Surrogate-model predictions

surrogate HSE06 run on theta-Al2O3, complex of F at a site normally held by O and a single Zr atom replacing Al at nearest-neighbour separation (remark: shallow levels aren't counted) finished: transition level above valence band (+2/+1) = 4.51 eV
ML-estimated HSE06 run on low quartz (SiO2), Re at a site normally held by Si and the C-on-Si substitution side by side (remark: shallow levels aren't counted) finished: ε(+3/+2) − E_V = 0.75 eV
ML-predicted HSE06 run on 3C-SiC in F-43m, Ge occupying one Si site immediately neighbouring the Mg_Si substitutional defect (remark: shallow levels aren't counted) finished: location of ε(-1/-2) above the valence band edge = 1.13 eV
ML-predicted HSE06 run on monoclinic HfO2, Br_O-La_Hf pair (remark: shallow levels aren't counted) finished: E(+2/0) − E_VBM = 1.06 eV